Surrogate-model predictions

{"compound": "La2O3", "space_group": "P-3m1, no. 164", "system": "interstitial vanadium diffusion, hexagonal, q = +1", "method": "ML-predicted DFT (r2SCAN)", "migration barrier [eV]": 1.34}
{"compound": "zinc-blende InP", "system": "P-on-In substitution immediately neighbouring a single Re atom replacing In", "method": "ML-predicted HSE06", "remark": "shallow levels aren't counted", "ε(+2/+1) referenced to the valence band edge [eV]": 0.89}
{"compound": "BN", "space_group": "F-43m", "system": "Sb substituting for B and Hf substituting for B on neighbouring sites", "method": "ML-estimated HSE06", "binding energy (positive if they attract) (Fermi level at the valence band's top) [eV]": -1.29}
{"compound": "beta-Ga2O3", "system": "N_O-Sc_Ga pair", "method": "estimated HSE06", "complex binding energy, N_O(+4) + Sc_Ga(0) → N_O–Sc_Ga(+4) [eV]": -0.88}
{"compound": "Hf0.5Zr0.5O2 in hafnia's polar orthorhombic form, with Hf and Zr in alternate (001) planes", "system": "P occupying one Zr site and substitutional Li on the Hf site side by side", "method": "estimated HSE06", "binding energy (positive if they attract) (between neutral defects) [eV]": 4.51}
{"compound": "diamond cubic Si", "space_group": "Fd-3m", "system": "extra, interstitial Be atom beside Sb substituting for Si", "method": "ML-estimated HSE06", "binding energy of the +1 complex [eV]": 0.37}
{"compound": "zinc-blende ZnS", "system": "vacancy of S next to interstitial Ni", "method": "ML-predicted HSE06", "binding energy (positive if they attract) (v_S(+2) + Ni_i(+1) → v_S–Ni_i(+3)) [eV]": -0.57}
{"compound": "monoclinic ZrO2", "system": "nearest-neighbour pair of the Hf-on-Zr substitution and the Se_O substitutional defect", "method": "surrogate HSE06", "remark": "shallow levels aren't counted", "+4/+2 ionization level above the VBM [eV]": 0.91}